Formula & Space group & System & Method & Remark & Result \\
\hline
TlZn6AlSn8(BO3)16 & R-3, #148 & - & ML-r²SCAN & - & heat of formation -2.22 eV atom⁻¹ \\
AgInTe2 & I-42d & In vacancy & ML-HSE & further charges may be stable & ε(+/0) − E_v 0.16 eV \\
Ba4Ge2O7I2 & P21/c, #14 & Sc at the Ge position & ML-DD-RSH-CAM & further charges may be stable & ε(0/-) − E_v 2.11 eV \\
PtRuSb8H24 & C2, #5 & - & ML-HSE06+D3 & - & predicted bandgap energy 1.61 eV \\
SrCdSn & P63mc & (0001) surface & ML-r2SCAN+rVV10 & - & work function Φ 1.94 eV \\
Rb2PbGeO4 & Pmmn & interstitial O & ML-HSE & further charges may be stable & ε(+/0) − E_v 0.67 eV \\
a-Nb0.4Hf0.39Te0.21O2.2 & - & - & ML-r2SCAN+rVV10 & a learned potential made the glass & formation energy E_f -2.83 eV atom⁻¹ \\
interface between Mg (0001) and Nb2O5 (100) (B-type pentoxide structure) & - & - & ML-r2SCAN+rVV10 & this method failed a lab check & W_sep 1.61 J/m2 \\
BaP2 & C2/m, #12 & - & ML-r²SCAN & - & static dielectric constant ε_0 18.2 \\
Ni4B3/ZnO (10-10) & - & - & ML-r²SCAN & - & interfacial energy σ 1.42 J/m2 \\
Zr2Ga2SnRu5Pt2 & I-42m, #121 & - & ML-r²SCAN & - & intraband plasma frequency 2.26 eV \\
a-In0.75Zn0.13Sn0.12Ox & - & - & ML-r2SCAN+rVV10 & a learned potential made the glass & E-modulus 110 GPa \\
Y2NF3 & I-42d & - & ML-HSE & - & predicted bandgap energy 4.30 eV \\
a-Te0.72Si0.16Sb0.12 & - & - & ML-r2SCAN+rVV10 & a learned potential made the glass & mass density 5.13 g/cm³ \\
AgC6Cl5 & Cmcm, #63 & Ga at the Cl position & ML-r2SCAN+rVV10 with HSE06 band edges & further charges may be stable & ε(+/0) − E_v 0.49 eV \\
gallium niobate & Pbcn, #60 & Va_O migration, ion charge: -2, path: the easiest & ML-r2SCAN on a learned potential's paths & - & migration energy 1.16 eV \\
Cr2PbO8 & P-3m1, #164 & - & ML-r2SCAN+rVV10 & - & predicted bandgap energy 2.10 eV \\
Na2SrZn2GeO6 & P21/c, #14 & Ge interstitial & ML-HSE & further charges may be stable & ε(0/-) − E_v 3.78 eV \\
magnesium telluride & F-43m, #216 & vacant Te site & ML-DD-RSH-CAM & further charges may be stable & ε(+/0) − E_v 2.10 eV \\
YPt2CuGa & Pca21, #29 & - & ML-r²SCAN & - & predicted bandgap energy 0.00 eV \\
LiGa(CN2)2 & Pbcn & (001) surface & ML-r²SCAN & - & IP 6.31 eV \\
PtSb/CdZnTe2 (001) & - & - & ML-r²SCAN & - & interfacial energy σ 0.64 J/m2 \\
BaCa4Se5 & R-3m & - & ML-r2SCAN+rVV10 & - & heat of formation -2.32 eV atom⁻¹ \\
amorphous Ti0.7Hf0.3O2 on monolayer MoTe2 & - & - & ML-r2SCAN with hybrid band edges & a learned potential made the glass; this method failed a lab check & conduction-band edge of Ti0.7Hf0.3O2 above that of MoTe2 0.22 eV \\
Hf3Zr3ScNb2Ge5 & R3m & - & ML-r²SCAN & - & shear modulus 80 GPa \\
Pnma Cs2S(101) on Ia-3 Lu2O3(110) & - & - & ML-r2SCAN+rVV10 with HSE06 band edges & - & valence-band edge of Cs2S above that of Lu2O3 1.54 eV \\
interface between Ni (001) and Ga2O3 (100) (β-gallia structure) & - & - & ML-r2SCAN+rVV10 & this method failed a lab check & W_sep 1.24 J/m2 \\
Na3DyF6 & P21/c, #14 & - & ML-r2SCAN+rVV10 & - & heat of formation -3.59 eV atom⁻¹ \\
manganese aluminum & P4/mmm, #123 & - & ML-r2SCAN+rVV10 & - & K_0 103 GPa \\
AlPSb (Sb fraction 0.3125)–InGaP (In fraction 0.6875) heterointerface, (110) orientation, at the in-plane lattice constant of GaAs & - & - & ML-HSE06 with spin–orbit coupling & this method failed a lab check & valence-band edge of AlP0.6875Sb0.3125 above that of In0.6875Ga0.3125P 0.19 eV \\
magnesium metastannate & R-3, #148 & Co at the Sn position & an ML model of the study of a defect (r2SCAN, against HSE06's band edges) & further charges may be stable & defect formation energy (DFE) with E_F at the center of the band gap, under defect-favoring growth conditions 1.25 eV \\
amorphous Ga0.9Hf0.1S1.13N0.28 on GaN & - & - & ML-r2SCAN with hybrid band edges & a learned potential made the glass; this method failed a lab check & conduction-band edge of Ga0.9Hf0.1S1.13N0.28 above that of GaN 1.07 eV \\